Estimated by a model fitted to DFT

cubic GaP (F-43m), N hopping between interstitial positions, zinc-blende, charge state +1 / estimated HSE06 hybrid DFT / migration barrier: 1.5 eV
C (Fd-3m), Co migration by the vacancy mechanism, diamond-cubic, on C's site, paired with a vacancy of C, charge -1 / estimated r2SCAN meta-GGA / migration barrier: 7.11 eV
cubic AlAs (F-43m), W hopping between interstitial positions, zinc-blende, charge state 0 / ML-predicted HSE06 hybrid DFT / migration barrier: 1.67 eV
hexagonal MoS2 (P6_3/mmc), W hopping between interstitial positions, bulk 2H, charge state +1 / ML-estimated r2SCAN meta-GGA / migration barrier: 1.3 eV